Predictions of a model fitted to DFT for real and hypothetical materials (not calculations):

With ML-DFT (r2SCAN), we obtain for the tin–scandium anti-site defect pair in Sc2SnO4 (Pca21) (charge: 0) a ΔE for site exchange of a nearby atom pair of 1.55 eV. Calculations on the sodium–hafnium anti-site defect pair in Na4Hf5O12 (P-3m1) (charge: 0) with ML-DFT (r2SCAN) yield a ΔE for site exchange of a nearby atom pair of 1.69 eV. Calculations on Sc and Ta on each other's sites in ScTa3N6 (Cm) (charge: 0) with ML-DFT (r2SCAN) yield a ΔE for site exchange of a nearby atom pair of 0.08 eV. Calculations on the arsenic–niobium anti-site defect pair in CsNbBAsO6 (Pna21) (charge: 0) with ML-DFT (r2SCAN) yield a ΔE for site exchange of a nearby atom pair of 1.79 eV. Calculations on the aluminum–tellurium anti-site defect pair in Al2TeSe2 (I41md) (charge: 0) with ML-r2SCAN+rVV10 yield a ΔE for site exchange of a nearby atom pair of 5.39 eV. Calculations on the rhodium–germanium anti-site defect pair in Y3Rh2Ge2 (Pbcm) (charge: 0) with ML-DFT (r2SCAN) yield a ΔE for site exchange of a nearby atom pair of 1.29 eV. With ML-DFT (r2SCAN), we obtain for the phosphorus–nitrogen anti-site defect pair in Hf3PN6 (Cmc21) (charge: 0) a ΔE for site exchange of a nearby atom pair of 4.19 eV. Calculations on Cr and B on each other's sites in Li10Cr3Si11B (I41/amd) (charge: 0) with ML-DFT (r2SCAN) yield a ΔE for site exchange of a nearby atom pair of 2.09 eV. Calculations on the palladium–magnesium anti-site defect pair in PdMgF5 (C2/c) (charge: 0) with ML-DFT (r2SCAN) yield a ΔE for site exchange of a nearby atom pair of 1.34 eV. With ML-DFT (r2SCAN), we obtain for the cerium–rhodium anti-site defect pair in C15 Laves phase CeRh2 (charge: 0) a ΔE for site exchange of a nearby atom pair of 2.26 eV. Calculations on the indium–magnesium anti-site defect pair in magnesium indium telluride (R-3m) (charge: 0) with ML-r2SCAN+rVV10 yield a ΔE for site exchange of a nearby atom pair of 0.40 eV. Calculations on H and O on each other's sites in C2H13NO12Se2U (P-1) (charge: 0) with ML-r2SCAN+rVV10 yield a ΔE for site exchange of a nearby atom pair of 1.45 eV. Calculations on the iron–hafnium anti-site defect pair in Hf2Fe2In (Cmmm) (charge: 0) with ML-DFT (r2SCAN) yield a ΔE for site exchange of a nearby atom pair of 2.13 eV. With ML-DFT (r2SCAN), we obtain for the gallium–indium anti-site defect pair in In8GaBi2 (Immm) (charge: 0) a ΔE for site exchange of a nearby atom pair of 0.06 eV. Calculations on the bismuth–manganese anti-site defect pair in Mn3Bi2Sb (I41md) (charge: 0) with ML-DFT (r2SCAN) yield a ΔE for site exchange of a nearby atom pair of 1.86 eV. Calculations on the zinc–copper anti-site defect pair in MgCu3Zn2 (P4/mmm) (charge: 0) with ML-DFT (r2SCAN) yield a ΔE for site exchange of a nearby atom pair of 0.08 eV. With ML-DFT (r2SCAN), we obtain for the niobium–phosphorus anti-site defect pair in niobyl phosphate (Pnma) (charge: 0) a ΔE for site exchange of a nearby atom pair of 2.40 eV. With ML-DFT (r2SCAN), we obtain for Mo and S on each other's sites in Mo8Si15S (P4mm) (charge: 0) a ΔE for site exchange of a nearby atom pair of 4.53 eV. Calculations on the phosphorus–nickel anti-site defect pair in Ni10ZnP3 (P-3m1) (charge: 0) with ML-DFT (r2SCAN) yield a ΔE for site exchange of a nearby atom pair of 2.37 eV. Calculations on the aluminum–tellurium anti-site defect pair in Al3Te4 (R-3m) (charge: 0) with ML-r2SCAN+rVV10 yield a ΔE for site exchange of a nearby atom pair of 2.87 eV. With ML-DFT (r2SCAN), we obtain for the copper–silicon anti-site defect pair in Cu5Si2S7 (Cc) (charge: 0) a ΔE for site exchange of a nearby atom pair of 1.48 eV. With ML-DFT (r2SCAN), we obtain for the copper–silicon anti-site defect pair in ScCuSi (P-62m) (charge: 0) a ΔE for site exchange of a nearby atom pair of 1.51 eV. Calculations on the aluminum–bismuth anti-site defect pair in BiAlSb2 (R3m) (charge: 0) with ML-DFT (r2SCAN) yield a ΔE for site exchange of a nearby atom pair of 0.44 eV. Calculations on Fe and Au on each other's sites in Fe7Co9Ge3Au (P213) (charge: 0) with ML-DFT (r2SCAN) yield a ΔE for site exchange of a nearby atom pair of -0.04 eV. Calculations on the silicon–ruthenium anti-site defect pair in Ru4Si3 (Pnma) (charge: 0) with ML-DFT (r2SCAN) yield a ΔE for site exchange of a nearby atom pair of 2.41 eV. Calculations on the mercury–carbon anti-site defect pair in ZrNbHgC (P-3m1) (charge: 0) with ML-DFT (r2SCAN) yield a ΔE for site exchange of a nearby atom pair of 4.34 eV. With ML-DFT (r2SCAN), we obtain for the platinum–silicon anti-site defect pair in SrPtSi (P213) (charge: 0) a ΔE for site exchange of a nearby atom pair of 2.42 eV. Calculations on the iridium–oxygen anti-site defect pair in iridium(IV) oxide (Pnma) (charge: 0) with ML-DFT (r2SCAN) yield a ΔE for site exchange of a nearby atom pair of 6.25 eV. Calculations on Fe and Zn on each other's sites in Zr3FeZn2 (Cmmm) (charge: 0) with ML-DFT (r2SCAN) yield a ΔE for site exchange of a nearby atom pair of 0.09 eV. With ML-r2SCAN+rVV10, we obtain for the lithium–cadmium anti-site defect pair in Li2CdSnPo4 (I-42m) (charge: 0) a ΔE for site exchange of a nearby atom pair of 0.29 eV. Calculations on the molybdenum–gold anti-site defect pair in Te12Mo6W4Au (P4/mmm) (charge: 0) with ML-DFT (r2SCAN) yield a ΔE for site exchange of a nearby atom pair of 2.08 eV. With ML-DFT (r2SCAN), we obtain for the indium–arsenic anti-site defect pair in indium orthoarsenate (C2/m) (charge: 0) a ΔE for site exchange of a nearby atom pair of 3.38 eV.